# ML estimates for known or invented materials

At the ML-DFT-r2SCAN level, a dilute Ca solute in cubic Ir (Fm-3m, cubic) shows an enthalpy of solution from the pure element of 0.8 eV.
At the ML-DFT-r2SCAN level, a dilute Fe solute in Ta (P63/mmc) shows an enthalpy of solution from the pure element of 0.4 eV.
At the ML-DFT-r2SCAN level, a dilute Co solute in Rh shows an enthalpy of solution from the pure element of 0.2 eV.
According to ML-DFT-r2SCAN, a dilute Co solute in Pd (Fm-3m) has an enthalpy of solution from the pure element of -0.1 eV.